About these data: all values are estimated by a machine-learned model of the named method and are neither calculated nor measured. Some random noise has been added.

Question: For a single Al interstitial with P substituting for O as its nearest neighbour in rutile GeO2, what is the binding energy (drop in energy from two distant neutral defects to one neutral pair) in ML-predicted HSE06? Answer: 2.16 eV.
For the binding energy (neutral pair relative to its separate neutral parts, positive if bound) of a pair of adjacent defects in bulk 2H-MoS2 comprising the F_i defect and interstitial vanadium, ML-predicted HSE06 yields about 3.0 eV.
For a defect pair in GaP (F-43m) with an extra N atom between lattice sites next to one Bi atom in place of a host P atom, the ML-predicted HSE06 binding energy (drop in energy from two distant neutral defects to one neutral pair) is 0.3 eV.
If you need the pairwise binding energy for a pair of adjacent defects in ZnO comprising Se substituting for O and Ni substituting for Zn (remark: all defects neutral), ML-predicted HSE06 gives 0.65 eV.
ML-predicted HSE06 predicts the defect-pair binding energy for the first-neighbour pair formed by substitutional Sb on the O site and Fe at an interstitial site in GeO2 (P42/mnm) (remark: all defects neutral) to be about 0.7 eV.
With the ML-predicted HSE06 functional, the binding energy (separated minus paired, all defects neutral) for a pair of adjacent defects in fluorite CaF2 comprising an empty F lattice site and one W atom in an interstitial position works out to 0.6 eV.
Within ML-predicted HSE06, the pairwise binding energy for the nearest-neighbour pair of Si at a site normally held by N and As substituting for B in cubic BN (remark: all defects neutral) comes to 3.9 eV.
Within the ML-predicted HSE06 approximation, the association energy (energy released on pairing, with all species neutral) for a complex of a single Bi atom replacing O and an interstitial O atom at nearest-neighbour separation in ZrO2 (P21/c) takes the value about 2.7 eV.
We consider a complex of interstitial Li and C occupying one Si site at nearest-neighbour separation in Si3N4 (P63/m), for which the ML-predicted HSE06 neutral binding energy (referenced to the two isolated neutral defects, positive if pairing is favoured) is 1.8 eV.
Within the ML-predicted HSE06 approximation, the neutral-state binding energy for the first-neighbour pair formed by the Pt interstitial and substitutional Nb on the Sn site in litharge-type SnO takes the value about 1.9 eV.
